These calculated values have been blurred a little, so none is exact

α-Al2O3, nearest-neighbor pair of titanium at an aluminum site and a magnesium atom occupying an aluminum site | approximate HSE06 | transition level above valence band (-1/-2): 6.42 eV
wurtzite AlN, empty N lattice site immediately neighbouring B occupying one Al site | approximate HSE06 (remark: B_Al–v_N can rearrange into a lower defect) | +1/0 level relative to the VBM: 5.24 eV
monoclinic HfO2 [P21/c], C on O's site next to a vacancy of O | approximate HSE06 | energy of the +4/0 transition above the valence band top: 2.51 eV
wurtzite GaN [P63mc], nearest-neighbor pair of substitutional C on the N sublattice and an As atom occupying a N site | approximate HSE06 | 0/-1 level relative to the VBM: 0.92 eV
bixbyite In2O3, complex of a Mg atom occupying an In site and substitutional Mg on the In sublattice | approximate HSE06 | transition level above valence band (0/-2): 1.15 eV
monoclinic ZrO2 [P21/c], V_Zr vacancy | approximate HSE06 (remark: the host may rearrange around v_Zr(0); the host may rearrange around v_Zr(-1); v_Zr can rearrange into a lower defect) | (0/-1) level measured from the valence band maximum: 1.86 eV
Si-I, nearest-neighbour configuration of a single Bi atom replacing Si and one Ni atom in an interstitial position | approximate HSE06 | +1/0 level, VBM-referenced: 0.76 eV
α-quartz SiO2 [P3221], Sn at a site normally held by Si immediately neighbouring an interstitial Cu atom | approximate HSE06 (remark: the host may rearrange around Sn_Si–Cu_i(-1)) | transition level above valence band (+1/-1): 4.59 eV
In0.5Ga0.5As, with In and Ga in alternate (001) planes (the real alloy is mostly random), nearest-neighbor pair of the In vacancy and Sn in place of one In atom | approximate HSE06 (remark: Sn_In–v_In can rearrange into a lower defect) | thermodynamic 0/-1 level above the valence band: 0.23 eV
fluorite CaF2, V_F-H_i complex | approximate HSE06 (remark: the atom fills the vacancy) | ε(+2/0) referenced to the valence band edge: 4.71 eV
4H-SiC [P63mc], nearest-neighbor pair of a Si_C substitution and B at a C site | approximate HSE06 | position of the +1/0 level above the VBM: 1.69 eV
zinc-blende BAs, nearest-neighbor pair of a H_i interstitial and a vacant B site | approximate HSE06 | (0/-1) level measured from the valence band maximum: 0.78 eV
HfZrO4 [Pc], La_Hf substitution paired with a W_Hf substitution, an ordered alloy | approximate HSE06 (remark: some electrons of La_Hf–W_Hf(-4) may be the host's own; some electrons of La_Hf–W_Hf(-5) may be the host's own; La_Hf–W_Hf(-5) may not be converged) | E(-4/-5) − E_VBM: 4.82 eV
wurtzite ZnO, first-neighbour pair formed by substitutional N on the O site and the Na-on-Zn substitution | approximate HSE06 | +2/-1 charge-state transition energy above the VBM: 0.97 eV
β-Si3N4, complex of substitutional magnesium on the silicon sublattice and a hydrogen interstitial | approximate HSE06 | 0/-1 level relative to the VBM: 0.45 eV
bulk 2H-MoS2, P at a site normally held by S as a nearest neighbour of the O_S substitutional defect | approximate HSE06 | E(0/-1) − E_VBM: -0.11 eV